Predictions of a model fitted to DFT for materials that may not exist:

We ran ML-r2SCAN+SOC on Fr2BaOsO6 (Imm2) and found that its linear spin-splitting coefficient for holes is 0.0851 eV Å.